Properties predicted by machine learning for possibly hypothetical materials:

compound  method  remark  hole barrier from the first layer into the second [eV]
AlxGa1−xAs (x = 0.3125)/Si1−xGex (x = 0.3125) heterojunction on In0.1875Al0.8125As(001)  ML-HSE06 with spin–orbit coupling  this method failed a lab check  -0.29
InN/AlxGa1−xN (x = 0.4375) heterojunction on GaN(0001)  ML-HSE06 with spin–orbit coupling  this method failed a lab check  1.10
AlxGa1−xAs (x = 0.75)/GaAs heterojunction on GaAs(110)  ML-HSE06 with spin–orbit coupling  this method failed a lab check  -0.44
Si0.6875Ge0.1875Sn0.125/Ge heterojunction on Si0.71875Ge0.1875Sn0.09375(001)  ML-HSE06 with spin–orbit coupling  this method failed a lab check  -0.40
In0.25Ga0.75As0.1875Sb0.8125/InxAl1−xAs (x = 0.5625) heterojunction on InAs(001)  ML-HSE06 with spin–orbit coupling  this method failed a lab check  0.67
In0.25Al0.0625Ga0.6875As/GaP1−xSbx (x = 0.6875) heterojunction on GaAs(001)  ML-HSE06 with spin–orbit coupling  this method failed a lab check  -0.68
InxGa1−xSb (x = 0.125)/In0.6875Al0.3125As0.1875Sb0.8125 heterojunction on GaSb(001)  ML-HSE06 with spin–orbit coupling  this method failed a lab check  0.09
In0.1875Al0.8125As0.375P0.625/ZnS0.625Se0.125Te0.25 on In0.1875Al0.8125P(001)  ML-HSE06 with spin–orbit coupling  this method failed a lab check  0.05
Al0.25Ga0.75As0.75Sb0.25/InxGa1−xP (x = 0.9375) heterojunction on InP(001)  ML-HSE06 with spin–orbit coupling  this method failed a lab check  0.62
Al0.1875Ga0.8125P/Si0.4375Ge0.5625 on Si(001)  ML-HSE06 with spin–orbit coupling  this method failed a lab check  -0.83
Ge0.875Sn0.125/Si0.40625Ge0.59375 on Si0.5Ge0.5(001)  ML-HSE06 with spin–orbit coupling  this method failed a lab check  0.69
InxGa1−xAs (x = 0.3125)/AlAs heterojunction on In0.5625Ga0.4375P(001)  ML-HSE06 with spin–orbit coupling  this method failed a lab check  0.66
AlxGa1−xSb (x = 0.625)/CdS1−xSex (x = 0.5625) heterojunction on InP0.875Sb0.125(001)  ML-HSE06 with spin–orbit coupling  this method failed a lab check  1.59
ZnxCd1−xSe (x = 0.8125)/CdxMg1−xS (x = 0.25) heterojunction on Ge(110)  ML-HSE06 with spin–orbit coupling  this method failed a lab check  1.33
AlxGa1−xN (x = 0.0625)/In0.125Al0.3125Ga0.5625N heterojunction on Al0.1875Ga0.8125N(10−10)  ML-HSE06 with spin–orbit coupling  this method failed a lab check  0.02
Ge/Si1−xGex (x = 0.1875) heterojunction on GaAs(001)  ML-HSE06 with spin–orbit coupling  this method failed a lab check  0.51